Learned estimates of DFT results for known or invented materials (not first-principles results)

The point defect $\mathrm{Fe_{Ga}}$ in AlGaSb$_{2}$ (I$\bar{4}$2d) was studied in ML-r²SCAN+rVV10 with HSE06 band edges (remark: further charges may be stable), where its E(0/-) - E$_{VBM}$ equals 0.38 eV. Within ML-DFT (r2SCAN), a largely disordered Pb electrode on amorphous SiO$_{2}$ (remark: a learned potential made the glass; this method failed a lab check) is found to have an effective work function of the metal on the dielectric of 3.86 eV. Within ML-HSE06 + SOC, a GaAsSb (Sb content 50%)/MgS$_{0.125}$Se$_{0.75}$Te$_{0.125}$ heterostructure (substrate: InP(001)) (remark: this method failed a lab check) is found to have a valence band lineup (GaAs$_{0.5}$Sb$_{0.5}$ measured from MgS$_{0.125}$Se$_{0.75}$Te$_{0.125}$) of 1.82 eV. Within ML-r²SCAN+D3, amorphous Ge25As4Se71 (remark: a learned potential made the glass) is found to have a ΔE$_{form}$ of -0.13 eV atom⁻¹. Within ML-r²SCAN+rVV10, a-Te-Pb-Zn-Si-O (cation ratio Te:Pb:Zn:Si = 42:28:19:11) (remark: a learned potential made the glass) is found to have a mass per unit volume of 6.16 g/cm³. Within an ML model of the study of a defect (r²SCAN, against HSE06's band edges), the point defect $\mathrm{Ti_{Cu}}$ in CuP$_{2}$TeO$_{8}$ (P2$_{1}$/m) (remark: further charges may be stable) is found to have a defect formation energy E$_{f}$ (E$_{F}$ at midgap, most favorable chemical potentials) of 2.01 eV. Within ML-DFT (r2SCAN), a Pt$_{3}$Zn electrode on amorphous HfO$_{2}$ (remark: a learned potential made the glass; this method failed a lab check) is found to have an effective work function of the metal on the dielectric of 4.79 eV. Within ML-r²SCAN+rVV10 with HSE06 band edges, the point defect $\mathrm{V_{Y}}$ in Y$_{2}$BaS$_{4}$ (Cmcm) (remark: further charges may be stable) is found to have an E(0/-) - E$_{VBM}$ of 0.90 eV. Ti(0001) on top of PbF$_{2}$(111) (fluorite type) was studied in ML-r²SCAN+rVV10 with HSE06 band edges, where its n-SBH equals 2.06 eV. P at infinite dilution in Ta (Im$\bar{3}$m) was studied in ML-DFT (r2SCAN), where its enthalpy of solution from the pure element equals -0.73 eV. Sn migration by the interstitial mechanism in HfSn (C2221) (path: the easiest) was studied in ML-r²SCAN on a learned potential's paths, where its migration barrier equals 0.28 eV. Within ML-r²SCAN+rVV10 with HSE06 band edges, P63/mmc WS2(0001) on P4/nmm SrHCl(001) is found to have a valence band lineup (WS$_{2}$ measured from SrHCl) of 1.48 eV. Interstitial H in MgZrNb2O8 (P2) was studied in ML-hybrid DFT (HSE06) (remark: further charges may be stable), where its E(0/-) - E$_{VBM}$ equals 4.60 eV. Within ML-r²SCAN+rVV10, KWCS5 (P21/c) (at 300 K) is found to have an isotopically pure κ$_{ph}$ of 0.76 W/(m K). The (101) surface of La3WF7 (Cmcm) (from the bulk band edges) was studied in ML-hybrid DFT (HSE06), where its ionization potential equals 3.40 eV. Na(110) on top of CeO$_{2}$(110) (fluorite type) was studied in ML-r²SCAN+rVV10 (remark: this method failed a lab check), where its work of separation equals 1.47 J m⁻². Within ML-hybrid DFT (HSE06), Fe$_{2}$KCsF$_{8}$ (P4/mbm) is found to have an ε$_{∞}$ of 2.27. Hf$_{2}$Ni deposited on ZnO(000$\bar{1}$) was studied in ML-r²SCAN with HSE06 band edges (remark: this method failed a lab check), where its n-SBH equals -0.17 eV. Within ML-r²SCAN+rVV10, In(101) on PdSi(011) (MnP structure) (remark: this method failed a lab check) is found to have a work of separation of 1.62 J m⁻². Within ML-DFT (r2SCAN), SnScO$_{2}$N (C2/m) is found to have a B$_{0}$ of 180 GPa. The (02-21) surface of Na2TlBiBr6 (R3) was studied in ML-DFT (r2SCAN), where its ionization potential equals 6.48 eV. Within an ML model of the study of adsorption in HSE06 (starting from r²SCAN's structures), SnPt$_{2}$(110) (I4/mmm) is found to have a DFT-HSE06 adsorption energy of atomic hydrogen of -0.57 eV. Within ML-r²SCAN+rVV10, the (10-1) surface of Ba2SrLi12Al6As8N4 (C2) is found to have an ionization potential of 3.64 eV. amorphous Si-doped PbO (21 cation % Si) was studied in ML-DFT (r2SCAN) (remark: a learned potential made the glass), where its static relative permittivity ε$_{r}$ equals 17.6.